Machine-learning estimates, not calculations

formula & functional & remark & work of separation [J/m²] \\
\hline
Pnma Ni2Ge(100) on Im-3m Ta(110) & ML-estimated r²SCAN+rVV10 & - & 4.13 \\
orthorhombic Pd3Te2 (010) deposited on trigonal CaZn2P2 (10-11) & ML-estimated r²SCAN+rVV10 & this method failed a lab check: work of separation & 1.37 \\
bcc Nb (100) deposited on tetragonal Cu2CdSiTe4 (001) & ML-estimated r²SCAN+rVV10 & this method failed a lab check: work of separation & 2.25 \\
CsCl-type YbIn (110) deposited on monoclinic Nb6C5 (110) & ML-estimated r²SCAN+rVV10 & - & 2.53 \\
Fd-3m ZrMo2(111) on Fm-3m PtIn2(111) & ML-estimated r²SCAN+rVV10 & - & 3.11 \\
Ce (001)/ZnAl2O4 (001) stack & ML-estimated r²SCAN+rVV10 & this method failed a lab check: a work of adhesion's change between two substrates & 1.79 \\
P63/mmc Ru(10-11) on I41/amd ThSiO4(100) & ML-estimated r²SCAN+rVV10 & this method failed a lab check: work of separation & 1.33 \\
cubic InSb (100) deposited on TiO2 (100) [P42/mnm] & ML-estimated r²SCAN+rVV10 & - & 0.51 \\